A fitted model's guesses (not first-principles results):

compound, space group, method, static relative permittivity
MgHg₂BeO₄, I4̄2m, ML-r²SCANh, 16
GeTe2F12, Pnnm, ML-r²SCAN, 7